Estimates for ideal, clean interfaces

hexagonal Pd2Si(10-10)/monoclinic TaSe3(001) interface / ML-predicted r²SCAN+rVV10 / ideal work of separation (W_sep) 1.15 J/m^2
hexagonal Co(10-10)/orthorhombic Bi2Al4O9(100) interface / ML-predicted r²SCAN+rVV10 (remark: this method failed a lab check: work of separation) / ideal work of separation (W_sep) 0.56 J/m^2
Im-3m W(111) on Pm-3m ThRh3(111) / ML-predicted r²SCAN+rVV10 / ideal work of separation (W_sep) 4.5 J/m^2
tetragonal Sr2Nb5O9(001)/tetragonal TiAl(110) interface / ML-predicted r²SCAN+rVV10 / ideal work of separation (W_sep) 2.19 J/m^2